## Ni2Pt6B [Pmmm]
ML-PBEsol results
magnetization M: 0.01 Bohr magnetons per atom

## Ca2La4In3N2 [I4/mmm]
ML-r2SCAN+rVV10 results
DOS at the Fermi level: 0.43 per eV per atom